Output of a DFT surrogate for real and hypothetical materials.

compound  theory  remark  WF_eff [eV]
largely disordered Sc₃Mo/a-HfSiO₄ interface, with 4.5 interfacial O atoms per nm²  ML-DFT-r2SCAN  a learned potential made the glass; this method failed a lab check  3.70
Mo₃Zn/a-ZrO₂ interface, with 7 interfacial O atoms per nm²  ML-DFT-r2SCAN  a learned potential made the glass; this method failed a lab check  4.53
AuLa/a-HfO₂ interface, with 4.5 interfacial O atoms per nm²  ML-DFT-r2SCAN  a learned potential made the glass; this method failed a lab check  3.56
crystalline CaC/a-HfO₂ interface, with 2 interfacial O atoms per nm²  ML-DFT-r2SCAN  a learned potential made the glass; this method failed a lab check  3.44
crystalline AlMo/a-HfO₂ interface, with 4.5 interfacial O atoms per nm²  ML-DFT-r2SCAN  a learned potential made the glass; this method failed a lab check  3.97
Fe₃Bi/a-ZrO₂ interface  ML-DFT-r2SCAN  a learned potential made the glass; this method failed a lab check  4.39
crystalline Pd₃Mo/a-SiO₂ interface  ML-DFT-r2SCAN  a learned potential made the glass; this method failed a lab check  4.66
Pd3Sn on amorphous Al2O3  ML-DFT-r2SCAN  a learned potential made the glass; this method failed a lab check  4.69
GaSr/a-ZrO₂ interface  ML-DFT-r2SCAN  a learned potential made the glass; this method failed a lab check  3.53
crystalline HfAlN₂/a-Al₂O₃ interface  ML-DFT-r2SCAN  a learned potential made the glass; this method failed a lab check  3.44
crystalline W₃Zn/a-HfO₂ interface, with 2 interfacial O atoms per nm²  ML-DFT-r2SCAN  a learned potential made the glass; this method failed a lab check  4.09
GaRu/a-SiO₂ interface  ML-DFT-r2SCAN  a learned potential made the glass; this method failed a lab check  4.20
largely disordered ScV on amorphous HfO2  ML-DFT-r2SCAN  a learned potential made the glass; this method failed a lab check  3.43
crystalline HfNbN₂/a-HfO₂ interface  ML-DFT-r2SCAN  a learned potential made the glass; this method failed a lab check  4.34
crystalline Ti₃ScN₄/a-Al₂O₃ interface  ML-DFT-r2SCAN  a learned potential made the glass; this method failed a lab check  3.36
Au₃Mn/a-ZrO₂ interface  ML-DFT-r2SCAN  a learned potential made the glass; this method failed a lab check  4.61
HfIr/a-Al₂O₃ interface, with 4.5 interfacial O atoms per nm²  ML-DFT-r2SCAN  a learned potential made the glass; this method failed a lab check  4.20
crystalline TaWN₂/a-ZrO₂ interface, with 4.5 interfacial O atoms per nm²  ML-DFT-r2SCAN  a learned potential made the glass; this method failed a lab check  4.44
crystalline VWN₂/a-HfO₂ interface, with 4.5 interfacial O atoms per nm²  ML-DFT-r2SCAN  a learned potential made the glass; this method failed a lab check  5.04
AuV on amorphous Al2O3 with 2 O/nm² between them  ML-DFT-r2SCAN  a learned potential made the glass; this method failed a lab check  4.56
crystalline Sc₃Zr/a-Al₂O₃ interface, with 2 interfacial O atoms per nm²  ML-DFT-r2SCAN  a learned potential made the glass; this method failed a lab check  3.36
crystalline Mo₃HfC₄/a-HfO₂ interface  ML-DFT-r2SCAN  a learned potential made the glass; this method failed a lab check  4.25
crystalline PtHf/a-ZrO₂ interface  ML-DFT-r2SCAN  a learned potential made the glass; this method failed a lab check  3.69
crystalline WZrN₂/a-ZrO₂ interface  ML-DFT-r2SCAN  a learned potential made the glass; this method failed a lab check  4.16
Os3Ir on amorphous HfSiO4  ML-DFT-r2SCAN  a learned potential made the glass; this method failed a lab check  4.79
largely disordered Pt₃La/a-ZrO₂ interface, with 4.5 interfacial O atoms per nm²  ML-DFT-r2SCAN  a learned potential made the glass; this method failed a lab check  4.68
Zr₃Ga/a-Al₂O₃ interface  ML-DFT-r2SCAN  a learned potential made the glass; this method failed a lab check  3.70
crystalline Mo₃NbN₄/a-HfO₂ interface  ML-DFT-r2SCAN  a learned potential made the glass; this method failed a lab check  3.87
NbTa/a-HfO₂ interface, with 2 interfacial O atoms per nm²  ML-DFT-r2SCAN  a learned potential made the glass; this method failed a lab check  3.85
Ag3Nb on amorphous ZrO2  ML-DFT-r2SCAN  a learned potential made the glass; this method failed a lab check  4.00
crystalline TcAl on amorphous HfO2 with 4.5 O/nm² between them  ML-DFT-r2SCAN  a learned potential made the glass; this method failed a lab check  4.35